Machine-learning estimates, not calculations

formula  method  remark  work of separation [J/m²]
CaAg (010)/Cu₂CdSiS₄ (110)  ML-predicted r²SCAN+rVV10  this method failed a lab check: work of separation  1.2
P6/mmm LaCu2(0001) on P-3m1 CaO2H2(0001)  ML-predicted r²SCAN+rVV10  this method failed a lab check: work of separation  0.5
Rh (111)/BaAgP (0001)  ML-predicted r²SCAN+rVV10  this method failed a lab check: work of separation  1.1
Ga (010) in contact with Ta₂Si (101)  ML-predicted r²SCAN+rVV10  this method has passed no lab check, and failed one on pairs that react  3.1
V₃Sb (110)/LiPd (0001)  ML-predicted r²SCAN+rVV10  -  4.2
Fd-3m LuRh2(110) on Pbcn Rh2O3(001)  ML-predicted r²SCAN+rVV10  this method failed a lab check: work of separation  4.6
TiIr₃ (100)/LuNiSb (100)  ML-predicted r²SCAN+rVV10  this method failed a lab check: work of separation  3.8
YPt₂ (100)/ZrB₁₂ (100)  ML-predicted r²SCAN+rVV10  -  3.9
Pm-3m TiRu(110) on Cmcm Pd3S(001)  ML-predicted r²SCAN+rVV10  -  3.5
NdS (100)/Cs₂SnCl₆ (110)  ML-predicted r²SCAN+rVV10  this method failed a lab check: work of separation  0.8
MoP (101̄1)/Co₂FeSi (111)  ML-predicted r²SCAN+rVV10  -  4.5
Pm-3m BaMoO3(111) on Pm-3m ScPd3(111)  ML-predicted r²SCAN+rVV10  -  3.4
P6222 NbSi2(10-10) on P4/nmm LaCuOSe(102)  ML-predicted r²SCAN+rVV10  this method failed a lab check: work of separation  1.7
CoPt (100)/Ga₂AsP (100) [zincblende (110)]  ML-predicted r²SCAN+rVV10  this method failed a lab check: work of separation  2.7
Bi₃Se₄ (0001)/LiGa (110)  ML-predicted r²SCAN+rVV10  -  1.2
BaZnOS (110)/BaTe₂ (101)  ML-predicted r²SCAN+rVV10  -  1